Estimates, from a fitted model

# ML-estimated thermal conductivity λ [W/(m K)]; ML-estimated maximum zone-centre phonon frequency [cm⁻¹]; ML-estimated Debye temperature Θ_D [K]; ML-estimated mean atomic volume [Å³]; ML-estimated formation enthalpy [eV atom⁻¹]
Ag$_8$SiSe$_6$ is 0.25 390 150 22 -0.23
Co2O3 (space group Ia-3) is 17 693 620 9.0 -1.28
Mo$_4$O$_{11.6}$F$_{0.4}$ is 3.4 1038 390 13.6 -1.95
Lu$_3$SbO$_7$ is 1.7 827 440 12.7 -3.25
EuAl2SnSe6 is 0.8 375 210 27 -1.15
Pr3ScO6 is 2.7 605 410 15.2 -3.81
HfCdSb (space group F$\bar{4}$3m, No. 216) is 14 192 230 23 -0.43
Gd$_3$TlSe$_5$ is 0.9 197 190 28 -1.81
NiTi$_4$(AsO$_4$)$_6$ (space group P$\bar{1}$, No. 2) is 3.4 1015 490 12.7 -2.03
Ba$_{0.15}$Ca$_{2.808}$Si$_3$Al$_{1.94}$Fe$_{0.099}$Mn$_{0.003}$O$_{12}$ is 6.6 996 790 10.5 -3.41
LaPt$_4$Au is 17 221 260 18.3 -0.66
Sr(HO)$_2$ (space group P$\bar{3}$m1, No. 164) is 8 3948 340 12.0 -2.01
MnGeSe3 is 2.8 327 200 24 -0.55
RbPb$_2$Cl$_5$ is 0.47 218 150 29 -1.50
Cr$_2$Zr$_2$S$_7$ is 2.9 384 320 19.3 -1.37
W$_{0.8}$Mo$_{0.2}$N$_{0.94}$ (space group Pm$\bar{3}$m, No. 221) is 28 563 470 10.2 -0.31
Na$_3$BS$_4$ is 1.4 1000 260 21 -0.98
K$_6$AlSb$_3$ is 0.78 317 170 37 -0.57
Re2Ge3 is 9 283 380 15.3 -0.07
Ca$_{2.592}$Sr$_{0.288}$Fe$_{0.09}$Mn$_{0.03}$Tm$_2$Si$_3$O$_{12}$ is 3.3 978 540 12.5 -3.52
BaAlPSe is 2.5 423 270 27 -1.47
NiO2 is 61 653 470 9.8 -0.77
Tb$_2$Ga$_2$HgGeS$_9$ is 0.76 432 270 22 -1.24
Nd2Sc2Fe2Sb3 is 3.0 237 270 23 -0.80